{"compound": "β-Ga2O3/β-Al0.75In0.5Ga0.75O3 on β-Al1.5Ga0.5O3(−201)", "method": "an ML model of a dielectric-dependent hybrid + SOC", "remark": "this method failed a lab check", "CBO (second layer − the first layer) [eV]": 0.08}
{"compound": "K0.5Ag0.5NbO3/CaHfO3 on PbHf0.75Sn0.25O3(001)", "method": "an ML model of a dielectric-dependent hybrid + SOC", "remark": "this method failed a lab check", "CBO (second layer − the first layer) [eV]": 3.08}
{"compound": "LaInO₃/SrZrO₃ interface, (001) orientation, at the in-plane lattice constant of KTaO₃", "method": "an ML model of a dielectric-dependent hybrid + SOC", "remark": "this method failed a lab check", "CBO (second layer − the first layer) [eV]": 0.25}
{"compound": "Ca₀.₅Pb₀.₅Zr₀.₂₅Hf₀.₇₅O₃/SrZrₓHf₁₋ₓO₃ (x = 0.5) interface, (001) orientation, at the in-plane lattice constant of LaScO₃", "method": "an ML model of a dielectric-dependent hybrid + SOC", "remark": "this method failed a lab check", "CBO (second layer − the first layer) [eV]": 0.23}
{"compound": "SrTiO₃/LaₓBi₁₋ₓScO₃ (x = 0.5) interface, (001) orientation, at the in-plane lattice constant of Ba₀.₅Pb₀.₅SnO₃", "method": "an ML model of a dielectric-dependent hybrid + SOC", "remark": "this method failed a lab check", "CBO (second layer − the first layer) [eV]": 0.91}
{"compound": "β-AlGaO₃/β-(InₓGa₁₋ₓ)₂O₃ (x = 0.125) interface, (010) orientation, at the in-plane lattice constant of β-Al₀.₅Ga₁.₅O₃", "method": "an ML model of a dielectric-dependent hybrid + SOC", "remark": "this method failed a lab check", "CBO (second layer − the first layer) [eV]": -1.39}
{"compound": "BiGaO3/SrSnO3 on Ba0.5Sr0.5TiO3(001)", "method": "an ML model of a dielectric-dependent hybrid + SOC", "remark": "this method failed a lab check", "CBO (second layer − the first layer) [eV]": -0.12}
{"compound": "KTaₓSb₁₋ₓO₃ (x = 0.25)/KTaO₃ interface, (001) orientation, at the in-plane lattice constant of KTaO₃", "method": "an ML model of a dielectric-dependent hybrid + SOC", "remark": "this method failed a lab check", "CBO (second layer − the first layer) [eV]": 1.05}